Estimates, from a fitted model

The ML-estimated volume per atom of AgSbH8C4S2F6 (P21/c) lies near 13.0 Å³ per atom.
Typical ML-estimated mean atomic volume of Na4Y3Si3IO12: 14.64 Å³/atom
> what's the room-temperature ML-estimated atomic volume of Mn5Te4O12F2?
14.18 Å³
Parameter used for CuSi — ML-estimated mean atomic volume: 13.12 Å³
entry: Na2TaKSe4 | ML-estimated volume per atom V₀ | 29.4 Å³
YbLiS2O8 sample notes — ML-estimated volume per atom V₀ should be 12.1 Å³.
WEuF6 shows an ML-estimated mean atomic volume of around 16.1 Å³.
The ML-estimated atomic volume characteristic of YSr2S6Sb is 25 Å^3.
Thanks — so AlB3PH8Cl3 (P21/c) has an ML-estimated volume per atom of 13.4 Å³/atom, right?
Recall: the ML-estimated volume per atom of NaH6C6 (P21/c) is 10.0 Å³/atom.
Thanks — so Lu2O2Se2Zn has an ML-estimated atomic volume Ω of 18.29 Å^3, right?
fwiw the ML-estimated volume per atom of Sr3NSe9Sn3O4 (P1) is 25.0 Å³